hexagonal BN(0001) on a BiInO$_{3}$(100) substrate; ML-r²SCAN+rVV10 with HSE06 band edges; valence offset (film less substrate) 0.4 eV
K$_{2}$MgH$_{4}$(001) on a Hg$_{2}$GeSe$_{4}$(001) substrate; ML-r²SCAN+rVV10 with HSE06 band edges; valence offset (film less substrate) -0.4 eV
WO$_{3}$(001) on an As$_{2}$Te$_{3}$(001) substrate; ML-r²SCAN+rVV10 with HSE06 band edges; valence offset (film less substrate) -2.3 eV
LaSF(001) on a CuGaSe$_{2}$(101) substrate; ML-r²SCAN+rVV10 with HSE06 band edges; valence offset (film less substrate) -1.6 eV
PbBr$_{2}$(101) on a KSmS$_{2}$(10-14) substrate; ML-r²SCAN+rVV10 with HSE06 band edges (remark: 4f levels left out); valence offset (film less substrate) -0.9 eV
P-3m1 HfS2(0001) on I-42d CuInS2(110); ML-r²SCAN+rVV10 with HSE06 band edges; valence offset (film less substrate) -1.0 eV
CsICl$_{2}$(01-12) on a monoclinic BiVO$_{4}$(11-1) substrate, fit 2; ML-r²SCAN+rVV10 with HSE06 band edges; valence offset (film less substrate) -0.1 eV
InP(110) on a BaHBr(001) substrate, fit 2; ML-r²SCAN+rVV10 with HSE06 band edges; valence offset (film less substrate) 1.0 eV
R-3m RbDyO2(10-11) on P-421m BaSe3(001); ML-r²SCAN+rVV10 with HSE06 band edges (remark: 4f levels left out); valence offset (film less substrate) -0.7 eV
P-31m SrSb2O6(11-20) on F-43m GaAs(110); ML-r²SCAN+rVV10 with HSE06 band edges; valence offset (film less substrate) -3.7 eV
In$_{4}$Se$_{3}$(010) on a cubic ZrO$_{2}$(111) substrate; ML-r²SCAN+rVV10 with HSE06 band edges; valence offset (film less substrate) 3.3 eV
GaAs(100) on a ZnSnAs$_{2}$(110) substrate; ML-r²SCAN+rVV10 with HSE06 band edges; valence offset (film less substrate) -0.1 eV
Bi$_{2}$Se$_{3}$O$_{10}$(100) on a cubic HfO$_{2}$(110) substrate; ML-r²SCAN+rVV10 with HSE06 band edges; valence offset (film less substrate) -0.6 eV
AlTaO$_{4}$(010) on a La$_{2}$TiO$_{5}$(100) substrate; ML-r²SCAN+rVV10 with HSE06 band edges; valence offset (film less substrate) 0.0 eV
R-3c Fe2O3(0001) on I-42d CuInSe2(103), fit 2; ML-r²SCAN+rVV10 with HSE06 band edges; valence offset (film less substrate) -1.5 eV
cubic PbTiO$_{3}$(100) on a trigonal Si$_{3}$N$_{4}$(10-10) substrate; ML-r²SCAN+rVV10 with HSE06 band edges; valence offset (film less substrate) -0.7 eV
GaO$_{2}$H(100) on a GaGeTe(0001) substrate; ML-r²SCAN+rVV10 with HSE06 band edges; valence offset (film less substrate) -4.0 eV
Nd$_{2}$O$_{2}$Te(103) on a K$_{2}$Pt(110) substrate, fit 3; ML-r²SCAN+rVV10 with HSE06 band edges (remark: 4f levels left out); valence offset (film less substrate) 0.4 eV
SrGd$_{2}$O$_{4}$(001) on a Bi$_{2}$SiO$_{5}$(100) substrate; ML-r²SCAN+rVV10 with HSE06 band edges (remark: 4f levels left out); valence offset (film less substrate) 0.2 eV
F-43m CdSe(100) on I4/mmm Ca4P2O(001); ML-r²SCAN+rVV10 with HSE06 band edges; valence offset (film less substrate) -0.5 eV
SnTe(100) on an InAs(110) substrate; ML-r²SCAN+rVV10 with HSE06 band edges; valence offset (film less substrate) 0.7 eV
Bi$_{2}$Te$_{2}$Se(0001) on a Sr$_{2}$Nb$_{2}$O$_{7}$(010) substrate; ML-r²SCAN+rVV10 with HSE06 band edges; valence offset (film less substrate) 2.2 eV
NaCl(100) on an As$_{2}$O$_{5}$(100) substrate; ML-r²SCAN+rVV10 with HSE06 band edges; valence offset (film less substrate) 1.5 eV
RuP$_{2}$(010) on a CuInO$_{2}$(01-12) substrate; ML-r²SCAN+rVV10 with HSE06 band edges; valence offset (film less substrate) 0.1 eV